These calculated values have been blurred a little, so none is exact

BN, interstitially diffusing S [-2], hexagonal by approximate r2SCAN => migration barrier (within the (0 0 1) plane) 0.74 eV
BAs [F-43m], Cr_i carrying total charge 0, zinc-blende by approximate r2SCAN (remark: At the highest saddle the closed shell isn't the lowest electronic state; If the spin changes on the way, to 4 unpaired electrons, the barrier in r2SCAN could be as low as 1.86 eV; If the spin changes on the way, to 4 unpaired electrons, the barrier in HSE06 could be as low as 1.51 eV; If the spin changes on the way, to 2 unpaired electrons, the barrier in r2SCAN in the smaller cell could be as low as 2.58 eV) => diffusion barrier (in all three dimensions) 3.39 eV
SnO [P4/nmm], Cl migration by the interstitial mechanism, tetragonal, charge +1 by approximate r2SCAN => migration barrier (within the (0 0 1) plane) 0.83 eV
hcp Ru, vacancy-mediated Re_Ru (V_Ru partner) by approximate r2SCAN => migration barrier (in all three dimensions) 2.21 eV